These calculated values have been blurred a little, so none is exact.

The valence band step from In$_{0.0625}$Al$_{0.9375}$Sb to InAs$_{0.75}$Sb$_{0.25}$ that approximate HSE06 + SOC assigns to an InAs$_{0.75}$Sb$_{0.25}$/In$_{0.0625}$Al$_{0.9375}$Sb heterostructure on Al$_{0.75}$Ga$_{0.25}$Sb(001) is about 0.0 eV.
The approximate dielectric-dependent hybrid + SOC result for the valence band step from β-Al$_{0.75}$Ga$_{1.25}$O$_{3}$ to β-AlGaO$_{3}$ of β-AlGaO3/β-Al0.75Ga1.25O3 on β-AlGaO3(010) (remark: this method failed a lab check: barrier for holes) is about -0.2 eV.
The approximate HSE06 + SOC data give the valence band step from Al$_{0.6875}$Ga$_{0.3125}$As$_{0.125}$P$_{0.875}$ to AlAs$_{0.0625}$P$_{0.9375}$ for AlAs0.0625P0.9375/Al0.6875Ga0.3125As0.125P0.875 on GaP(110) as about -0.14 eV.
If you need the valence band step from AlP to Al$_{0.0625}$Ga$_{0.9375}$P for an Al$_{0.0625}$Ga$_{0.9375}$P/AlP heterostructure on AlP(001), approximate HSE06 + SOC gives 0.3 eV.
The approximate HSE06 + SOC prediction for the valence band step from Al$_{0.875}$Ga$_{0.125}$P to GaAs$_{0.625}$P$_{0.375}$ of a GaAs$_{0.625}$P$_{0.375}$/Al$_{0.875}$Ga$_{0.125}$P heterostructure on GaAs(001) is about 0.73 eV.
When a Si$_{0.9375}$Sn$_{0.0625}$/Si$_{0.75}$Ge$_{0.25}$ heterostructure on Si(110) is treated with approximate HSE06 + SOC, the valence band step from Si$_{0.75}$Ge$_{0.25}$ to Si$_{0.9375}$Sn$_{0.0625}$ is -0.07 eV.
For an In$_{0.5}$Al$_{0.5}$As/InP heterostructure on InP(001), approximate HSE06 + SOC gives the valence band step from InP to In$_{0.5}$Al$_{0.5}$As as about 0.2 eV.
Result for an AlP/In$_{0.25}$Al$_{0.6875}$Ga$_{0.0625}$P heterostructure on GaP(001), approximate HSE06 + SOC level, valence band step from In$_{0.25}$Al$_{0.6875}$Ga$_{0.0625}$P to AlP: -0.3 eV.
Modelling In0.875Al0.125P0.625Sb0.375/AlSb on GaSb(001) with approximate HSE06 + SOC, one finds that the valence band step from AlSb to In$_{0.875}$Al$_{0.125}$P$_{0.625}$Sb$_{0.375}$ is -0.24 eV.
Within the approximate dielectric-dependent hybrid + SOC approximation, the valence band step from KTaO$_{3}$ to PbTiO$_{3}$ for a PbTiO$_{3}$/KTaO$_{3}$ heterostructure on SrTiO$_{3}$(001) takes the value about 1.11 eV.
